anhydrous magnesium oxalate (P2_1/c, No. 14) | ML-r2SCAN | electronic part of the relative permittivity (ε_el) 2.7
Cu3SeO6 (R-3) | ML-r2SCAN | electron band mass 3 mₑ